ML-r2SCAN+rVV10 with HSE06 band edges predicts that orthorhombic V2B3(010) on a hexagonal WSe2(0001) substrate (remark: this method failed a lab check) has an n-type barrier height of 0.46 eV.
ML-r2SCAN+rVV10 with HSE06 band edges gives tetragonal TiSb2(110) on a tetragonal AgGaS2(103) substrate (remark: this method failed a lab check) an n-type barrier height of 0.88 eV.
ML-r2SCAN+rVV10 with HSE06 band edges predicts that Fm-3m Cu(100) on I4/mmm La2O2Te(101) (remark: this method failed a lab check) has an n-type barrier height of 1.70 eV.
ML-r2SCAN+rVV10 with HSE06 band edges predicts that cubic HfN(100) on a CaS2(100) [I4/mcm] substrate (remark: this method failed a lab check) has an n-type barrier height of 1.10 eV.